# A fitted model's guesses

Calculations on the orthorhombic Y3TaO7(110)/orthorhombic LiC(101) heterojunction with ML-r2SCAN+rVV10 with HSE06 band edges yield a valence offset (film less substrate) of 0.0 eV.
With ML-r2SCAN+rVV10 with HSE06 band edges, we obtain for the tetragonal CaHCl(001)/cubic BaSnO3(100) heterojunction a valence offset (film less substrate) of -1.0 eV.
With ML-r2SCAN+rVV10 with HSE06 band edges, we obtain for R-3m BaSiF6(10-10) on P63/mmc MoS2(0001) a valence offset (film less substrate) of -4.8 eV.
Calculations on the tetragonal KAlF4(001)/cubic ZnAl2S4(100) heterojunction, coincidence cell 2 with ML-r2SCAN+rVV10 with HSE06 band edges yield a valence offset (film less substrate) of -0.6 eV.
With ML-r2SCAN+rVV10 with HSE06 band edges, we obtain for the cubic InP(111)B/rhombohedral CdCl2(0001) heterojunction a valence offset (film less substrate) of 4.1 eV.
With ML-r2SCAN+rVV10 with HSE06 band edges, we obtain for the tetragonal InGaP2(100) [zincblende (110)]/tetragonal BaHCl(001) heterojunction, coincidence cell 3 a valence offset (film less substrate) of 1.4 eV.
With ML-r2SCAN+rVV10 with HSE06 band edges, we obtain for the tetragonal SnO(001)/cubic LaAlO3(110) heterojunction a valence offset (film less substrate) of 3.1 eV.
Calculations on I-4 ZnGa2S4(100) on Pnma Ca2GeO4(100) with ML-r2SCAN+rVV10 with HSE06 band edges yield a valence offset (film less substrate) of -1.7 eV.